Estimates for ideal, clean interfaces

a film of ScF₃ (110) (Pm3̄m) on NaCl (100) (Fm3̄m) was studied in surrogate r²SCAN+rVV10, where its work of separation W_sep equals 0.26 J m⁻².
Within surrogate r²SCAN+rVV10, R-3m Bi3Se4(0001) on Fd-3m LiGa(111) is found to have a work of separation W_sep of 1.03 J m⁻².
Fm-3m YB12(100) on Im-3m K(100) was studied in surrogate r²SCAN+rVV10, where its work of separation W_sep equals 1.28 J m⁻².
a film of Si₂N₂O (110) (Cmc2₁) on Ga₂O₃ (101̄1) (R3̄c) was studied in surrogate r²SCAN+rVV10, where its work of separation W_sep equals 2.35 J m⁻².
Within surrogate r²SCAN+rVV10, a film of YNi₂ (100) (Fd3̄m) on ZrSi (010) (Cmcm) is found to have a work of separation W_sep of 3.18 J m⁻².
Within surrogate r²SCAN+rVV10, a film of Zn (0001) on Li₂O (111) (remark: this method failed a lab check: a work of adhesion's change between two substrates) is found to have a work of separation W_sep of 0.48 J m⁻².
Within surrogate r²SCAN+rVV10, a film of Mo (110) on Bi₂O₃ (1̄01) (remark: this method failed a lab check: a work of adhesion's change between two substrates) is found to have a work of separation W_sep of 2.06 J m⁻².
Within surrogate r²SCAN+rVV10, a film of NbN (101̄0) (P6̄m2) on ZnF₂ (110) (P4₂/mnm) (remark: this method failed a lab check: work of separation) is found to have a work of separation W_sep of 0.96 J m⁻².
Within surrogate r²SCAN+rVV10, Tl(0001) on B-ended HfB2(0001) (aluminium diboride structure) (remark: this method has passed no lab check, and failed one on pairs that react) is found to have a work of separation W_sep of 1.94 J m⁻².
Within surrogate r²SCAN+rVV10, a film of Pt (110) (Fm3̄m) on ZrN (100) (Fm3̄m) is found to have a work of separation W_sep of 3.72 J m⁻².
Within surrogate r²SCAN+rVV10, a film of Ti₂GaC (0001) (P6₃/mmc) on CdS (0001)B (P6₃mc) (remark: this method failed a lab check: work of separation) is found to have a work of separation W_sep of 3.79 J m⁻².
a film of Pt₃Ge (101) (I4/mcm) on Pd₅B₂ (100) (C2/c) was studied in surrogate r²SCAN+rVV10, where its work of separation W_sep equals 3.13 J m⁻².